# Estimates from a network trained on simulations for known or invented materials (not simulated directly)

We ran ML-r2SCAN+rVV10 with HSE06 band edges on Li$_{2}$PdO$_{2}$ (011) [Immm] on CdCN$_{2}$ (11-20) [R-3m] and found that its VBO (Li$_{2}$PdO$_{2}$ relative to CdCN$_{2}$) is -0.2 eV.

We ran ML-r2SCAN+rVV10 with HSE06 band edges on Fm-3m PbSe(111) on Fd-3m C(100), fit 2 and found that its VBO (PbSe relative to C) is 1.3 eV.

When SnS$_{2}$ (0001) [P-3m1] on KSmS$_{2}$ (10-14) [R-3m] is calculated with ML-r2SCAN+rVV10 with HSE06 band edges (remark: 4f levels left out), the VBO (SnS$_{2}$ relative to KSmS$_{2}$) is -1.5 eV.

When Mg$_{2}$Sn (111) [Fm-3m] on Ga$_{2}$O$_{3}$ (100) [C2/m] is calculated with ML-r2SCAN+rVV10 with HSE06 band edges, the VBO (Mg$_{2}$Sn relative to Ga$_{2}$O$_{3}$) is 4.4 eV.

When BaAgP (0001) [P6$_{3}$/mmc] on Cu$_{2}$MgSiSe$_{4}$ (110) [Pmn2$_{1}$] is calculated with ML-r2SCAN+rVV10 with HSE06 band edges, the VBO (BaAgP relative to Cu$_{2}$MgSiSe$_{4}$) is 2.1 eV.

We ran ML-r2SCAN+rVV10 with HSE06 band edges on the InGaP₂(112) (P-4m2) [zincblende (110)]/LaCrO₃(100) (Pnma) interface and found that its VBO (InGaP$_{2}$ relative to LaCrO$_{3}$) is 2.1 eV.

When SrMnO$_{3}$ (111) [Pm-3m] on KLaO$_{2}$ (0001) [R-3m] is calculated with ML-r2SCAN+rVV10 with HSE06 band edges, the VBO (SrMnO$_{3}$ relative to KLaO$_{2}$) is -0.5 eV.

We ran ML-r2SCAN+rVV10 with HSE06 band edges on ScAl$_{3}$C$_{3}$ (10-14) [P6$_{3}$/mmc] on GaN (10-10) [P6$_{3}$mc], coincidence cell 4 and found that its VBO (ScAl$_{3}$C$_{3}$ relative to GaN) is 2.1 eV.

When Pm-3m BaZrO3(110) on P42/mnm MgH2(100) is calculated with ML-r2SCAN+rVV10 with HSE06 band edges, the VBO (BaZrO$_{3}$ relative to MgH$_{2}$) is -0.7 eV.

When Im-3 IrSb3(110) on P4/nmm BaHfN2(001) is calculated with ML-r2SCAN+rVV10 with HSE06 band edges, the VBO (IrSb$_{3}$ relative to BaHfN$_{2}$) is 1.0 eV.

When I-42d MgGeAs2(001) on P21/c LaTaO4(001) is calculated with ML-r2SCAN+rVV10 with HSE06 band edges, the VBO (MgGeAs$_{2}$ relative to LaTaO$_{4}$) is 3.5 eV.

We ran ML-r2SCAN+rVV10 with HSE06 band edges on Bi$_{2}$GeTe$_{4}$ (0001) [R-3m] on Ta$_{3}$N$_{5}$ (001) [Cmcm] and found that its VBO (Bi$_{2}$GeTe$_{4}$ relative to Ta$_{3}$N$_{5}$) is -0.1 eV.